Properties predicted by machine learning for materials that may not exist

Task: estimate the ML-DFT-HSE06 result for a (111)-oriented surface of Bi14SeO24 in P1 (from the bulk band edges).
Answer: electron affinity χ 2.56 eV